Approximate values from a learned model for real and hypothetical materials:

crystal	functional	remark	zero-frequency dielectric constant
amorphous La0.49Al0.33Hf0.18O0.19N0.93	ML-r²SCAN	a learned potential made the glass	22.8
amorphous Ge27Se69S4 (at.%)	ML-r²SCAN	a learned potential made the glass	7.5
amorphous Ga71Si22Zr7 oxynitride with 6% N	ML-r²SCAN	a learned potential made the glass	10.2
amorphous Al45Sr14Se41 (at.%)	ML-r²SCAN	a learned potential made the glass	11.2
amorphous Al86B9Ge5 oxide	ML-r²SCAN	a learned potential made the glass	8.2
amorphous Hf58Al28Ti14 oxide	ML-r²SCAN	a learned potential made the glass	17.4
amorphous (Al2O3)0.408(SiO2)0.493(ZrO2)0.099	ML-r²SCAN	a learned potential made the glass	7.24
amorphous Al3Se97 (at.%)	ML-r²SCAN	a learned potential made the glass	8.2
amorphous (ZnO)0.857(Al2O3)0.08(B2O3)0.063	ML-r²SCAN	a learned potential made the glass	10.8
amorphous (Sc2O3)0.667(GeO2)0.333	ML-r²SCAN	a learned potential made the glass	17.2
amorphous Al0.62Si0.38O0.85N0.56	ML-r²SCAN	a learned potential made the glass	8.4
amorphous HfO2–ZrO2–TiO2 (50 mol% HfO2, 29 mol% ZrO2, 21 mol% TiO2)	ML-r²SCAN	a learned potential made the glass	22.2
amorphous Hf0.72Al0.16Si0.12O0.77N0.77	ML-r²SCAN	a learned potential made the glass	20.1
amorphous Al66K34 oxide	ML-r²SCAN	a learned potential made the glass	7.44
amorphous (WO3)0.422(MgO)0.357(Nb2O5)0.081(SiO2)0.141	ML-r²SCAN	a learned potential made the glass	10.0
amorphous Si62Al24Ca14 oxide	ML-r²SCAN	a learned potential made the glass	5.79
amorphous Ni49La34Ti17 oxide	ML-r²SCAN	a learned potential made the glass	19.9
amorphous Te75La25 oxide	ML-r²SCAN	a learned potential made the glass	18.8
amorphous Y50Ti32La14Cu4 oxide	ML-r²SCAN	a learned potential made the glass	21.7
amorphous (HfO2)0.552(Nb2O5)0.227(SiO2)0.221	ML-r²SCAN	a learned potential made the glass	15.5
amorphous (TiO2)0.39(ZnO)0.33(HfO2)0.28	ML-r²SCAN	a learned potential made the glass	21.6
amorphous Nb58Ti23Si9W10 oxide	ML-r²SCAN	a learned potential made the glass	19.8
amorphous (SiO2)0.851(Sc2O3)0.149	ML-r²SCAN	a learned potential made the glass	6.16
amorphous Zr0.55Sc0.45ON0.52	ML-r²SCAN	a learned potential made the glass	26.2